Surrogate-model predictions

estimated HSE06 predicts that As on O's site next to O on Hf's site in HfO2 (Pca21) has an association energy for (As_O–O_Hf)[+3] formed from As_O[+3] + O_Hf[0] (positive if bound) of 3.81 eV.
ML-estimated HSE06 predicts that the (O_i–La_Ga) defect complex in beta-gallium oxide (C2/m) has an association energy for (La_Ga–O_i)[-2] formed from La_Ga[0] + O_i[-2] (positive if bound) of 0.96 eV.
ML-estimated r²SCAN predicts that Va_Ga-mediated W_Ga diffusion in GaN (gallium nitride) (triply negative) has a migration barrier of 2.53 eV.
surrogate HSE06 predicts that In on Al's site next to Mg on Al's site in wurtzite AlN (P63mc) has an association energy for neutral defects (positive if bound) of 0 eV.
ML-estimated HSE06 predicts that the (Cu_i–Te_O) defect complex in ordered Hf0.5Zr0.5O2 (Pc) (chemically ordered alloy) (remark: shallow levels aren't counted) has a (+6/+8) transition level above the valence band of 0.6 eV.
ML-estimated HSE06 gives C on Mg's site next to Ti on Mg's site in MgO (Fm-3m) an association energy for (C_Mg–Ti_Mg)[0] formed from C_Mg[0] + Ti_Mg[0] (positive if bound) of 1.53 eV.
estimated HSE06 gives the (Y_C–Ti_Si) defect complex in 4H-silicon carbide (P63mc) (remark: shallow levels aren't counted) a (-1/0) acceptor level above the valence band of 2.02 eV.
ML-predicted HSE06 gives the (Va_Si–Ag_Si) defect complex in Si (silicon) (remark: shallow levels aren't counted) a (-1/0) acceptor level above the valence band of 0.41 eV.